Estimated by a model fitted to DFT

Calculations on tetragonal Ti5Te4(100) on rhombohedral RbHoO2(10-14) with estimated r²SCAN+rVV10 (remark: this method failed a lab check: work of separation) yield a work of separation of 0.33 J/m². Calculations on hcp Os(10-10) on orthorhombic BaCu2Se2(100) with estimated r²SCAN+rVV10 (remark: this method failed a lab check: work of separation) yield a work of separation of 2.69 J/m². With estimated r²SCAN+rVV10, we obtain for cubic Nb3Pt(100) on β-W(111) a work of separation of 5.33 J/m². Calculations on cubic CoSi2(111) on CrB-type NiB(111) with estimated r²SCAN+rVV10 yield a work of separation of 2.88 J/m². Calculations on I4/mcm Ta2B(001) on Fm-3m Au(100) with estimated r²SCAN+rVV10 yield a work of separation of 4.44 J/m². With estimated r²SCAN+rVV10, we obtain for rhombohedral Sb2Te2Se(0001) on tetragonal Cs2HgO2(101) a work of separation of 0.21 J/m². Calculations on cubic PdCu3(100) on tetragonal TiAlN2(001) [rock salt (100)] with estimated r²SCAN+rVV10 yield a work of separation of 2.61 J/m². With estimated r²SCAN+rVV10, we obtain for P63/mmc AuSn(0001) on Fm-3m Ag(100) a work of separation of 1.91 J/m². With estimated r²SCAN+rVV10, we obtain for Im-3m K(110) on P6222 CrSi2(10-10) (remark: this method failed a lab check: work of separation) a work of separation of 1.04 J/m². With estimated r²SCAN+rVV10, we obtain for hexagonal LaCu2(10-11) on tetragonal AgGaSe2(110) (remark: this method failed a lab check: work of separation) a work of separation of 1.82 J/m². Calculations on fcc Pb(111) on marcasite-type CuSe2(001) with estimated r²SCAN+rVV10 yield a work of separation of 1.02 J/m². Calculations on C15 MgCu2(110) on rhombohedral KNdS2(10-14) with estimated r²SCAN+rVV10 (remark: this method failed a lab check: work of separation) yield a work of separation of 1.06 J/m².